These calculated values have been blurred a little, so none is exact.

In this work, the metastable (-5/-4) CTL above the VBM for arsenic replacing silicon paired with a silicon vacancy defect in alpha-quartz silicon dioxide (remark: As_Si–v_Si(-5) can rearrange into a lower defect; the host may rearrange around As_Si–v_Si(-5); As_Si–v_Si(-5) may not be converged) at the approximate r²SCAN level is about 5.41 eV.
The entry for O on As's site next to O on As's site in zinc-blende AlAs (F-43m) records the approximate r²SCAN metastable (+1/+2) CTL above the VBM as about 0.5 eV.
The approximate HSE06 result for the metastable acceptor ionization energy (-1/0) of a native oxygen interstitial paired with a native oxygen interstitial in cubic yttrium(III) oxide is 1.62 eV.
This section concerns lanthanum replacing hafnium paired with phosphorus replacing silicon in zircon-type hafnium orthosilicate (remark: La_Hf–P_Si(-4) has rearranged away from the named sites; some electrons of La_Hf–P_Si(-4) may be the host's own; La_Hf–P_Si(-4) may not be converged), whose metastable (-4/-3) CTL above the VBM in approximate r²SCAN is 5.1 eV.
With approximate HSE06, the metastable acceptor ionization energy (-1/0) for tin replacing indium paired with a zinc vacancy defect in monoclinic InGaZnO₄ (IGZO) (P2/m, an ordered alloy) (remark: Sn_In–v_Zn can rearrange into a lower defect) is 0.89 eV.
Evaluating the metastable acceptor ionization energy (-1/0) for tin replacing gallium paired with an indium vacancy defect in monoclinic InGaZnO₄ (IGZO) (P2/m, an ordered alloy) (remark: Sn_Ga–v_In(0) can rearrange into a lower defect; Sn_Ga–v_In(-1) can rearrange into a lower defect; Sn_Ga–v_In can rearrange into a lower defect) with approximate r²SCAN gives 0.20 eV.
The approximate r²SCAN data give the metastable (0/+1) CTL above the VBM for nitrogen replacing oxygen paired with an oxygen vacancy defect in monoclinic gallia as 2.0 eV.
The approximate HSE06 value of the metastable (+1/+2) CTL above the VBM for Ga on Zr's site next to N on O's site in monoclinic ZrO2 (P21/c) is 2.54 eV.
The approximate HSE06 number for the metastable (-4/-3) CTL above the VBM of germanium replacing zirconium paired with strontium replacing zirconium in m-zirconium oxide is about 3.53 eV.
